Within ML-r2SCAN, the (21-31) surface plane of ScZr2Te3 in P-62m is found to have a surface energy of 0.91 J/m2.

The (01-2) surface plane of Pb2CdS3 in P1 was studied in ML-r2SCAN+rVV10, where its surface energy equals 0.46 J/m2.